Surrogate-model predictions

At the ML-estimated r2SCAN+rVV10 level, Fd-3m YIr2(111) on P63/mmc ZrNi3(0001) shows an ideal work of separation of 4.3 J m-2.
At the ML-estimated r2SCAN+rVV10 level, tetragonal TaRu (110) covered by tetragonal In (001) shows an ideal work of separation of 2.8 J m-2.